Output of a DFT surrogate for real and hypothetical materials

Calculations on bilayer SO2 with ML-r2SCAN+rVV10 (remark: this method failed a lab check) yield a work of separation of 0.19 J/m². With ML-r2SCAN+rVV10, we obtain for bilayer Bi4Te3Se3 (remark: this method failed a lab check) a work of separation of 0.29 J/m². Calculations on bilayer NiS with ML-r2SCAN+rVV10 (remark: this method failed a lab check) yield a work of separation of 0.45 J/m². Calculations on bilayer LiC3NH4Br with ML-r2SCAN+rVV10 (remark: this method failed a lab check) yield a work of separation of 0.24 J/m². Calculations on bilayer PbF4 with ML-r2SCAN+rVV10 (remark: this method failed a lab check) yield a work of separation of 0.44 J/m². With ML-r2SCAN+rVV10, we obtain for bilayer Si2Te5 (remark: this method failed a lab check) a work of separation of 0.28 J/m². With ML-r2SCAN+rVV10, we obtain for bilayer AgI (remark: this method failed a lab check) a work of separation of 0.24 J/m². With ML-r2SCAN+rVV10, we obtain for bilayer Sb2SeO6 (remark: this method failed a lab check) a work of separation of 0.45 J/m². With ML-r2SCAN+rVV10, we obtain for bilayer Mg2Tl2Se5 (remark: this method failed a lab check) a work of separation of 0.28 J/m². Calculations on bilayer ZrMnS4 with ML-r2SCAN+rVV10 (remark: this method failed a lab check) yield a work of separation of 0.30 J/m². With ML-r2SCAN+rVV10, we obtain for bilayer CrAgP2S6 (remark: this method failed a lab check) a work of separation of 0.25 J/m². Calculations on bilayer VRhBr4 with ML-r2SCAN+rVV10 (remark: this method failed a lab check) yield a work of separation of 0.23 J/m². Calculations on bilayer HfSiS4 with ML-r2SCAN+rVV10 (remark: this method failed a lab check) yield a work of separation of 0.27 J/m². With ML-r2SCAN+rVV10, we obtain for bilayer Ta2NiSe6 (remark: this method failed a lab check) a work of separation of 0.34 J/m². With ML-r2SCAN+rVV10, we obtain for bilayer LiMo2S4 (remark: this method failed a lab check) a work of separation of 0.37 J/m². With ML-r2SCAN+rVV10, we obtain for bilayer Pt2PTe2 (remark: this method failed a lab check) a work of separation of 0.40 J/m².